Machine-learning estimates, not calculations

alpha-Al2O3, Hf replacing Al neighboring Li replacing Al (Hf(Al)–Li(Al)) by ML-estimated DFT-HSE06 => binding energy (positive if they attract) (Hf_Al(+1) + Li_Al(+1) → Hf_Al–Li_Al(+2)) 0.08 eV